Estimates for ideal, clean interfaces

Calculations on P6/mmm ScB2(11-20) on P4/nmm PrOCl(001) with estimated r2SCAN+rVV10 (remark: this method failed a lab check: work of separation) yield a work of separation of 0.54 J/m².
Calculations on TiSi(001) [Pnma] covered by TaAs2(20-1) [C2/m] with estimated r2SCAN+rVV10 yield a work of separation of 2.01 J/m².
With estimated r2SCAN+rVV10, we obtain for a Hf(0001)/NbSi2(11−21) stack (remark: this method has passed no lab check, and failed one on pairs that react) a work of separation of 4.16 J/m².
With estimated r2SCAN+rVV10, we obtain for Ni3Sn4(20-1) [C2/m] covered by Nb3Se4(10-10) [P6_3/m] a work of separation of 1.42 J/m².
With estimated r2SCAN+rVV10, we obtain for a Ce(111)/PdCoO2(01−12) stack (remark: this method has passed no lab check, and failed one on pairs that react) a work of separation of 3.45 J/m².
With estimated r2SCAN+rVV10, we obtain for HoTl(110) [Pm-3m] covered by SrAg5(10-10) [P6/mmm] a work of separation of 1.83 J/m².
With estimated r2SCAN+rVV10, we obtain for TiSb2(101) [I4/mcm] covered by PtIn2(110) [Fm-3m] a work of separation of 1.66 J/m².
Calculations on Ag2ZnSnS4(103) [I-42m] covered by Nb(110) [Im-3m] with estimated r2SCAN+rVV10 (remark: this method failed a lab check: work of separation) yield a work of separation of 3.06 J/m².